Estimates, from a fitted model

For each compound: ML-estimated C11 [GPa]; ML-estimated Young's modulus [GPa]
K2AgBiCl6 | 40, 21
VGe2 | 260, 250
Cl3LiNi | 51, 33
Mg0.84Zn0.16O | 310, 280
Al1.6Pt2.4 | 310, 200
CaPdBrF3 | 75, 52
Tb4CrCd (F-43m) | 80, 67
Sb0.97Te0.03 | 90, 57
Ni0.13Pd0.87 | 230, 150
GeSe0.05S1.95 (P41212) | 46, 36
EuI3 (europium(III) iodide) | 32, 22